Estimated by a model fitted to DFT

Calculations on P63mc MoN(10-11) on a Pnma PtGe(001) substrate with surrogate r2SCAN+rVV10 yield a work of separation (WoS) of 2.64 J/m2.
With surrogate r2SCAN+rVV10, we obtain for Pmmn Cu3Sn(100) on an I4/mmm NbPd3(001) substrate a work of separation (WoS) of 3.4 J/m2.
With surrogate r2SCAN+rVV10, we obtain for Fm-3m Ir2P(110) on a P4132 Nb3Al2C(110) substrate a work of separation (WoS) of 4.52 J/m2.
Calculations on P-421c Pd4Se(110) on a Pm-3m TiRu(100) substrate with surrogate r2SCAN+rVV10 yield a work of separation (WoS) of 5.22 J/m2.
With surrogate r2SCAN+rVV10, we obtain for Pnma HfSi(210) on a P-421m BaSe3(001) substrate (remark: this method failed a lab check: work of separation) a work of separation (WoS) of 1.78 J/m2.
With surrogate r2SCAN+rVV10, we obtain for P63/mmc Nb2GaC(0001) on a Pm-3m NdHg(111) substrate a work of separation (WoS) of 3.03 J/m2.
Calculations on Im-3m Li(100) on Pm-3m PrB6(111) with surrogate r2SCAN+rVV10 yield a work of separation (WoS) of 1.59 J/m2.
With surrogate r2SCAN+rVV10, we obtain for Pnma Ni3B(011) on a Pnma Sr2Si(001) substrate (remark: this method failed a lab check: work of separation) a work of separation (WoS) of 2.61 J/m2.